Rough figures, taken from calculations and perturbed at random

tetragonal rutile SnO2, vacancy-fluorine pair (V_Sn–F_O)
functional: approximate DFT-HSE06
remark: the host may rearrange around F_O–v_Sn(+1); the host may rearrange around F_O–v_Sn(0); F_O–v_Sn can rearrange into a lower defect
(0/+) defect level above the top of the valence band: 1.69 eV

corundum Al2O3, interstitial carbon diffusion, doubly negative
functional: approximate DFT-HSE06
3D migration barrier: 2.4 eV

monoclinic HfO2, scandium-lanthanum pair (Sc_Hf–La_Hf)
functional: approximate DFT-HSE06
remark: the host may rearrange around La_Hf–Sc_Hf(0)
(2−/0) defect level below the bottom of the conduction band: 4.68 eV

C in Fd-3m, magnesium-magnesium pair (Mg_C–Mg_C)
functional: approximate DFT-HSE06
E_bind (positive if bound) for Mg_C′ + Mg_C′ -> (Mg_C–Mg_C)′′: 4.32 eV

quartz-type GeO2, hydrogen-silicon pair (H_i–Si_Ge)
functional: approximate DFT-HSE06
E_bind (positive if bound) for neutral pair from neutral constituents: -0.42 eV

monoclinic ZrO2 in P21/c, vacancy-tantalum pair (V_O–Ta_Zr)
functional: approximate DFT-HSE06
(−/0) defect level below the bottom of the conduction band: 0.58 eV

cubic Sc2O3 in Ia-3, vacancy-nitrogen pair (V_O–N_O)
functional: approximate DFT-HSE06
E_bind (positive if bound) for N_O′ + V_O•• -> (N_O–V_O)•: 0.95 eV

YOF in R-3m, Pt migration by the interstitial mechanism, rhombohedral, charge 0
functional: approximate DFT-r2SCAN
barrier to migration along the (0 0 1) plane: 1.25 eV

β-Ga2O3, interstitial palladium diffusion, doubly positive
functional: approximate DFT-r2SCAN
barrier to migration in the [0 1 0] direction: 0.49 eV

wurtzite GaN in P63mc, nitrogen-carbon pair (N_i–C_Ga)
functional: approximate DFT-HSE06
E_bind (positive if bound) for Fermi level at the valence band maximum: 1.71 eV

alpha-quartz SiO2, hafnium-aluminum pair (Hf_Si–Al_Si)
functional: approximate DFT-HSE06
E_bind (positive if bound) for Al_Si′ + Hf_Si× -> (Al_Si–Hf_Si)′: -0.05 eV

2H-AlN, silicon-magnesium pair (Si_Al–Mg_Al)
functional: approximate DFT-HSE06
(0/+) defect level above the top of the valence band: -0.07 eV

4H-SiC in P63mc, Al on Si's site next to interstitial C
functional: approximate DFT-HSE06
(2−/−) defect level above the top of the valence band: 2.69 eV

wurtzite ZnO, lithium-silver pair (Li_i–Ag_Zn)
functional: approximate DFT-HSE06
E_bind (positive if bound) for Fermi level in the middle of the gap: 0.75 eV

hexagonal BN, vacancy-carbon pair (V_N–C_N)
functional: approximate DFT-HSE06
remark: C_N–v_N(0) has rearranged away from the named sites
E_bind (positive if bound) for C_N′ + V_N• -> (C_N–V_N)×: 2.15 eV

bixbyite In2O3 in Ia-3, titanium-magnesium pair (Ti_In–Mg_In)
functional: approximate DFT-HSE06
remark: the host may rearrange around Mg_In–Ti_In(+2)
(+/2+) defect level above the top of the valence band: 0.31 eV

HfSiO4 in I41/amd, hydrogen-yttrium pair (H_i–Y_Hf)
functional: approximate DFT-HSE06
E_bind (positive if bound) for Fermi level at the valence band maximum: 0.76 eV

zinc blende GaAs, hydrogen-hydrogen pair (H_i–H_i)
functional: approximate DFT-HSE06
E_bind (positive if bound) for H_i′ + H_i• -> (H_i–H_i)×: 2.04 eV

A-La2O3, oxygen–lanthanum divacancy (V_O–V_La)
functional: approximate DFT-HSE06
remark: v_La–v_O(-5) may not be converged
E_bind (positive if bound) for V_La′′′ + V_O′′ -> (V_La–V_O)′′′′′: -0.87 eV

hafnium zirconium oxide HfZrO4 in Pc, vacancy-lanthanum pair (V_O–La_Hf), chemically ordered alloy
functional: approximate DFT-HSE06
(+/2+) defect level below the bottom of the conduction band: 4.67 eV

anatase TiO2 in I41/amd, Al on Ti's site next to Nb on Ti's site
functional: approximate DFT-HSE06
remark: the host may rearrange around Al_Ti–Nb_Ti(+2)
(+/2+) defect level below the bottom of the conduction band: 3.13 eV

zinc blende SiGe in F-43m, germanium monovacancy (V_Ge), chemically ordered alloy
functional: approximate DFT-HSE06
remark: v_Ge(+1) can rearrange into a lower defect; v_Ge(0) can rearrange into a lower defect; at or just beyond a band edge in HSE06
(0/+) defect level above the top of the valence band: 0.21 eV

Si-I, zinc-boron pair (Zn_Si–B_Si)
functional: approximate DFT-HSE06
remark: at or just beyond a band edge in HSE06
(3−/2−) defect level above the top of the valence band: 1.19 eV

indium gallium zinc oxide InGaZnO4 in P2/m, hydrogen-magnesium pair (H_i–Mg_Zn), chemically ordered alloy
functional: approximate DFT-HSE06
E_bind (positive if bound) for Mg_Zn× + H_i• -> (Mg_Zn–H_i)•: -0.24 eV